ML estimates for known or invented materials (not calculations):

ML-DFT-HSE06 predicts that N on O's site in SrLa2PtO5 (P4/mbm) (remark: further charges may be stable) has a (0/-) acceptor level above the valence band of 1.41 eV.
ML-r2SCAN with HSE06 band edges gives H at an interstitial site in Ag4 O4 Si1 (P4_2/n, no. 86) (remark: further charges may be stable) a (0/-) acceptor level above the valence band of 1.80 eV.
ML-r2SCAN with HSE06 band edges predicts that Li on the Cs site in Cs3 Cu1 Li2 S2 Se1 (P2_1/m, no. 11) (remark: further charges may be stable) has a (0/-) acceptor level above the valence band of 2.49 eV.
ML-r2SCAN with HSE06 band edges predicts that N substituting for Se in Bi3 In1 Se6 (Cmc2_1, no. 36) (remark: further charges may be stable) has a (0/-) acceptor level above the valence band of 0.10 eV.
ML-r2SCAN with HSE06 band edges predicts that a vacancy on the Ga sublattice in Cd2 Ga1 H1 S4 (P2_1, no. 4) (remark: further charges may be stable) has a (0/-) acceptor level above the valence band of 1.48 eV.
ML-DD-RSH-CAM gives a vacancy on the Cs sublattice in Cs1 K2 La1 O8 P2 (P-3m1, no. 164) (remark: further charges may be stable) a (0/-) acceptor level above the valence band of 2.43 eV.
ML-r2SCAN with HSE06 band edges gives a vacancy on the Sn sublattice in Ba1 Pt2 S5 Sn1 (P-3m1, no. 164) (remark: further charges may be stable) a (0/-) acceptor level above the valence band of 0.50 eV.
ML-r2SCAN+rVV10 with HSE06 band edges gives Ag substituting for Cd in stannite Cu2CdSnTe4 (remark: further charges may be stable) a (0/-) acceptor level above the valence band of 0.01 eV.
ML-r2SCAN with HSE06 band edges gives an O self-interstitial in Ac6 Ba7 O18 Zr1 (R-3, no. 148) (remark: further charges may be stable) a (0/-) acceptor level above the valence band of 1.74 eV.
ML-DFT-HSE06 gives F on S's site in Ag3NbS4 (P-43m) (remark: further charges may be stable) a (0/-) acceptor level above the valence band of 2.07 eV.
ML-r2SCAN with HSE06 band edges predicts that N substituting for O in O4 Pu1 Rb2 Sr1 (P2/m, no. 10) (remark: further charges may be stable) has a (0/-) acceptor level above the valence band of 1.91 eV.
ML-r2SCAN with HSE06 band edges gives Si substituting for Zn in F6 Pb2 Zn1 (P4_2/ncm, no. 138) (remark: further charges may be stable) a (0/-) acceptor level above the valence band of 5.01 eV.
ML-DD-RSH-CAM gives N on the Ge site in Ca1 Ge1 N2 (Pbca, no. 61) (remark: further charges may be stable) a (0/-) acceptor level above the valence band of 2.76 eV.
ML-DD-RSH-CAM gives Ag substituting for O in Mg1 O3 Se1 (Pnma, no. 62) (remark: further charges may be stable) a (0/-) acceptor level above the valence band of 4.59 eV.
ML-DFT-r2SCAN gives H at an interstitial site in Ge (Fd-3m, no. 227) (remark: further charges may be stable) a (0/-) acceptor level above the valence band of 0.56 eV.
ML-DD-RSH-CAM predicts that a vacancy on the O sublattice in C8H12Br2O4 (P2_1/c, no. 14) (remark: further charges may be stable) has a (0/-) acceptor level above the valence band of 6.25 eV.